Predictions of a model fitted to DFT for possibly hypothetical materials

With ML-r2SCAN+U, we obtain for Al2MnCaO6 in P21/c, #14 a hole mass of 6.6 m_e. With ML-r2SCAN+U, we obtain for Ba2TiMoO6 in C2/m a hole mass of 3.5 m_e. Calculations on C19H21NO3 in P1, #1 with ML-r2SCAN+rVV10 yield a hole mass of 11.8 m_e. Calculations on C21H21OP in R3, #146 with ML-r2SCAN+rVV10 yield a hole mass of 13.2 m_e.